Values estimated by a neural network for materials that may not exist (not calculations)

Task: estimate the ML-r2SCAN+rVV10 result for a (21-30) slab of KMo3Se3 [No. 176].
Answer: workfunction 3.5 eV

Task: estimate the ML-r2SCAN+U result for YMg30CoO32 [No. 123].
Answer: bulk elastic modulus 165 GPa

Task: estimate the ML-HSE result for C6H10N4O4 [No. 2].
Answer: estimated band gap 4.5 eV

Task: estimate the ML-r2SCAN+rVV10 result for TiO0.69N0.88 glass (remark: a learned potential made the glass).
Answer: density 4.2 g/cm³

Task: estimate the ML-G0W0 with spin-orbit coupling result for Tl3BS3 [No. 11].
Answer: estimated band gap 1.9 eV

Q: What does ML-r2SCAN with hybrid band edges give for Ta0.8Sr0.2O2.2/GaN (remark: a learned potential made the glass; this method failed a lab check)?
A: The conduction band lineup (Ta0.8Sr0.2O2.2 measured from GaN) is 1.5 eV.

Q: What does ML-r2SCAN+rVV10 give for Nb2O5–Al2O3 glass (65 mol% Nb2O5, 35 mol% Al2O3) (remark: a learned potential made the glass)?
A: The density is 4.0 g/cm³.

Q: What does ML-HSE give for F(S) in AgZnPS4 [No. 33] (remark: further charges may be stable)?
A: The (+/0) level relative to the valence band maximum is 1.6 eV.

Q: What does an ML model of a dielectric-dependent hybrid with spin–orbit coupling give for the PbSnO3/BaZrxGe1−xO3 (x = 0.75) heterojunction on GdScO3(001) (remark: this method failed a lab check)?
A: The conduction band lineup (BaZr0.75Ge0.25O3 measured from PbSnO3) is 1.6 eV.

Q: What does ML-DD-RSH-CAM give for Si(O) in V2O5 [No. 63] (remark: further charges may be stable)?
A: The (+/0) level relative to the valence band maximum is 3.9 eV.

Q: What does ML-r2SCAN+rVV10 give for NaYSSe [No. 166]?
A: The average lattice thermal conductivity κ_L at 300 K without isotope scattering (Boltzmann transport equation, r2SCAN) is 4 W m⁻¹ K⁻¹.

Task: estimate the ML-r2SCAN+rVV10 with HSE06 band edges result for 1L WSe2 in contact with Cu3Au(111) (remark: this method failed a lab check).
Answer: Schottky barrier Φ_n 0.7 eV

Q: What does ML-r²SCAN give for Hf2Ti6Fe4Ni9Pd3 [No. 123]?
A: The Drude plasma frequency is 3.0 eV.

Q: What does ML-r2SCAN+rVV10 give for Al2O3–CaO–SiO2 glass (23.5 mol% Al2O3, 39.5 mol% CaO, 37 mol% SiO2) (remark: a learned potential made the glass)?
A: The energy of formation from the elements is -3.2 eV atom⁻¹.

Task: estimate the ML-r2SCAN+rVV10 with HSE06 band edges result for RuAl(110) on a Sr-terminated orthorhombic perovskite-type SrSnO3(010) substrate.
Answer: Schottky barrier Φ_n 0.2 eV

Task: estimate the ML-r²SCAN result for a (101) slab of chalcopyrite MgGeAs2 (from the bulk band edges).
Answer: ionisation energy 4.6 eV

Task: estimate the ML-r2SCAN+rVV10 result for Sr3La2Bi3RhO6 [Cmm2].
Answer: modulus of rigidity 29 GPa

Task: estimate the ML-r²SCAN result for Hf3Zr2Al25Ni18Pt12 [Cmmm].
Answer: Drude plasma frequency 3.5 eV

Q: What does ML-r2SCAN with hybrid band edges give for Hf0.7Al0.3O1.85/In2AsP (remark: a learned potential made the glass; this method failed a lab check)?
A: The conduction band lineup (Hf0.7Al0.3O1.85 measured from In2AsP) is 3.2 eV.

Task: estimate the ML-HSE06 with spin–orbit coupling result for the InAs/Hg0.3125Zn0.0625Cd0.625S heterojunction on In0.75Al0.25As(001) (remark: this method failed a lab check).
Answer: conduction band lineup (Hg0.3125Zn0.0625Cd0.625S measured from InAs) 0.1 eV

Task: estimate the ML-r²SCAN result for neutral Vac(Fe) in MnFe4Ga3 [No. 139] (in the iron-rich limit).
Answer: defect formation energy 0.3 eV

Q: What does ML-HSE06 with spin–orbit coupling give for In0.3125Ga0.6875As0.375Sb0.625/In0.5Al0.125Ga0.375As0.125Sb0.875 on In0.25Al0.75Sb(001) (remark: this method failed a lab check)?
A: The valence band lineup (In0.3125Ga0.6875As0.375Sb0.625 measured from In0.5Al0.125Ga0.375As0.125Sb0.875) is 0.1 eV.

Q: What does ML-r²SCAN give for a (321) slab of BeGaSiBN4 [No. 82]?
A: The γ_surf is 2.8 J/m2.

Task: estimate the ML model of a dielectric-dependent hybrid with spin–orbit coupling result for Sr0.5Ca0.5SnO3/SrZr0.5Hf0.5O3 on LSAT(001) (remark: this method failed a lab check).
Answer: valence band lineup (Sr0.5Ca0.5SnO3 measured from SrZr0.5Hf0.5O3) -0.3 eV